Surrogate-model predictions for real and hypothetical materials (not simulated directly):

compound	space group	theory	electron effective mass m* [mₑ]
KNpOSe2	P21/m	ML-r2SCAN+rVV10	8
BiAlTeO₆	P6̄c2	ML-DFT-r2SCAN	0.6